an ML model of a learned potential predicts that amorphous As38Ga10Se35Te17 has a density of 4.7 g/cm^3.

ML-r2SCAN+rVV10 gives fcc Cu(100) with a fluorite CaF$_2$(110) overlayer, coincidence cell 4 (remark: this method failed a lab check) a separation work of 0.7 J/m2.

ML-r²SCAN predicts that amorphous Ti58Co22Y20 (remark: a learned potential made the glass) has a formation energy of 0.0 eV/atom.

ML-r²SCAN gives ScCo$_6$Ag$_6$(10$\bar{1}$1) in P6/mmm a surface energy σ of 1.3 J/m2.

ML-r²SCAN gives Nb$_4$CuC$_3$ in P6$_3$/mmc (remark: without LO-TO splitting) a maximum zone-center phonon frequency (no LO-TO splitting) of 661 1/cm.

ML-r²SCAN predicts that Co and Te on each other's sites in Co3TeO6 in Pa-3 (charge: 0) has a formation energy of a pair of neighbouring anti-site defects of 2.9 eV.

ML-r2SCAN+rVV10 with HSE06 band edges predicts that the tetragonal ZrO$_2$(001)/cubic InSb(110) interface has a valence-band offset (film minus the substrate) of -4.1 eV.

ML-r2SCAN with HSE06 band edges gives a vacant Ba site in Ba$_2$ScInSe$_5$ in Cmc2$_1$ (Δμ at the growth limit of lowest defect ΔH$_f$) (remark: further charges may be stable) a ΔH$_f$ (E$_F$ = E$_{VBM}$ + E$_g$/2) of 1.0 eV.

ML-r²SCAN predicts that KLiTmF$_5$ in P2$_1$/c has an electronic dielectric constant of 2.1.

ML-r2SCAN+rVV10 gives C$_{11}$H$_4$F$_3$NS in P$\bar{1}$ (remark: without LO-TO splitting) a maximum zone-center phonon frequency (no LO-TO splitting) of 2905 1/cm.

ML-r²SCAN gives Au$_3$V$_3$Te$_8$ in R$\bar{3}$m an estimated E$_g$ of 0.0 eV.

ML-RPBE predicts that Na$_2$Cr$_3$Ga$_8$GeP(1 0 0) in Pm$\bar{3}$m has a RPBE adsorption energy of CO of -0.9 eV.

ML-r²SCAN predicts that RbLiZnSe$_2$ in I$\bar{4}$m2 has an α$_V$/3 at 300 K of 23 ppm/K.

ML-r²SCAN gives the (010) surface of Fe2TiO5 in Pmc21 an ionization potential (IP) of 6.5 eV.

ML-r2SCAN with HSE06 band edges predicts that a Ni$_5$Ga$_3$/AlN(0001) stack (remark: this method failed a lab check) has a φ$_{Bn}$ of 2.6 eV.

ML-HSE predicts that Be2Rh6O11 in P-1 has an estimated E$_g$ of 2.6 eV.

ML-r²SCAN predicts that CrMnB$_3$(0 1 0) in Cmcm has a work function of 4.3 eV.

ML-r2SCAN with HSE06's shift predicts that amorphous Ta75Ti13La12 oxide (remark: a learned potential made the glass; this method failed a lab check) has an estimated band gap energy by the Tauc method of 4.5 eV.

ML-r2SCAN on a learned potential's paths gives C migration by the vacancy mechanism in Re4TcSn4C4 in P3 (path: the easiest) an activation energy for migration of 2.7 eV.

ML-r²SCAN gives the (11-2) surface of La5Rh4 in C2/m a surface energy σ of 0.8 J/m2.

ML-r2SCAN with HSE06's shift gives amorphous Hf51Ti30Mg19 oxide (remark: a learned potential made the glass; this method failed a lab check) an estimated band gap energy by the Tauc method of 4.4 eV.

ML-r2SCAN+rVV10 gives Hf(0001) on O-ended PdCoO2(0001) (delafossite structure) (remark: this method failed a lab check) an ideal work of separation (W$_{sep}$) of 5.9 J/m2.

ML-LDA predicts that Zr$_4$CuC$_2$S in P$\bar{6}$m2 has a compression modulus of 164 GPa.

ML-r²SCAN predicts that RbNa$_8$Br in R3m has a bulk resistivity at room temperature of 10 μΩ-cm.